crystal	symmetry	functional	density ρ [g/cm³]
KCaPO₄	Cmce, #64	ML-DFT-r2SCAN	2.97
Ag₂TcCl₆	Fm3̄m, #225	ML-r2SCAN+rVV10	4.31